Estimates, from a fitted model

ML-estimated hardness [GPa]
HfTiMoC3, 25
NaSi0.8Ni0.2, 2.9
Zr2Al0.9Sb0.1C (#194), 5.8
Cs2Tl6Sb3Te14 (P-3m1), 0.70
TbMgBi5O10, 4.6
Ca8Ba3FeSn6, 2.2
Ca0.77Sr0.23Zr1.97As2, 6.0
ErAl2Be2, 4.7
Ti0.49Ta0.51C, 29
NaSrDyTe3, 1.3
LiY2N, 3.1
Li2Ge3Te7, 1.6
GdZr6, 1.6
K2Mn2TeSe3O14, 2.8
DyTlVS3 (#62), 2.3
NbMnB, 19